Values estimated by a neural network for real and hypothetical materials (not simulated directly)

Rb6BeZn2Te6 (P212121) by ML-r2SCAN+rVV10 => m*_DOS,h 3.5 mₑ
As1 Co1 O7 Sr3 (Aea2) by ML-r2SCAN+U shifted to the HSE06 gap => α at 589 nm (direct transitions only) 0 per μm
Ge2 Pr1 Sc3 (C2/m) by ML-r²SCAN => ρ × λ (worst axis) 64 ×10⁻¹⁶ Ω m²
KNa3SiO4 (P-1) by ML-r²SCAN => vibrational contribution to the free energy at 600 K -63 meV per atom
Am2 Np1 S6 (P3̄m1) by ML-r2SCAN+U => colour parameter L* 56
Ag1 Cu1 Fe1 Pd1 (C222₁) by ML-r²SCAN => ε″ (interband, 3 eV) 11
In4 Ti1 Zr5 (P4/mmm) by ML-r²SCAN => λ_dip (reflectance) 512 nm
Cu1 Ni1 P2 Sr2 (P6̄m2) by ML-r²SCAN => ρ × λ (worst axis) 352 ×10⁻¹⁶ Ω m²
Cs3 K1 O8 Pa2 (P3̄m1) by ML-r2SCAN shifted to the HSE06 gap => α at 589 nm (direct transitions only) 0 per μm
Ca2 In1 Mn1 O5 (P2₁) by ML-r2SCAN+U and HSE06 => maximum polar LO phonon wavenumber 701 1/cm
stannous selenide (Pnma), Hᵢ center by ML-r2SCAN+rVV10, against HSE06's band edges => depth of the defect's deepest level from the nearer band edge 0.23 eV
Mg1 Rh1 Y1 (Pnma) by ML-r²SCAN => C12 67 GPa
Zr6Pt7Al16 (Pbcm) by ML-r²SCAN => vibrational contribution to the free energy at 1000 K -332 meV per atom
FeCo(110) on tetragonal GeO₂(100), fit 2 by ML-r2SCAN+rVV10 with HSE06 band edges (remark: this method failed a lab check) => φ_Bp 3.5 eV
O7 Sn1 Sr3 Ti1 (Fmm2) by ML-r2SCAN+U => estimated energy gap including spin-orbit interaction 3.2 eV
As2 Au1 Cu3 Pt4 Sr8 (R3m) by ML-r²SCAN => solar absorptance α_s (opaque) 56 %
NaHf2Rh4Zn (R-3m) by ML-r²SCAN => ε″ (interband, 0.75 eV) 46
Zr3KTe (P21/m) by ML-r2SCAN+rVV10 => C11 80 GPa
Cl6 In1 Na1 (R3̄) by ML-r2SCAN shifted to the HSE06 gap => RI at 589 nm (polarization ⊥ c) 1.8
Ge3 I2 Te2 (R3̄m) by ML-r2SCAN + SOC => spin-splitting energy ΔE (VB) 0.0 meV
O1 Po6 (I4̄) by ML-r²SCAN => modulus of elasticity in tension 23 GPa
Ge(111)–LaIr₂ interface by ML-r2SCAN with HSE06 band edges (remark: this method failed a lab check) => φ_Bp 0.1 eV
Au2 Fe1 Sn3 (P3̄m1) by ML-r²SCAN => Q_LSP (−ε′/ε″) at 633 nm 0.6
Ge1 In1 Na1 Se4 (I4̄), Vac_Na center, in the growth that favours it most by ML-r2SCAN+rVV10 with HSE06 band edges (remark: further charges may be stable) => formation energy in the -1 charge state with the Fermi level at the valence band maximum 1.6 eV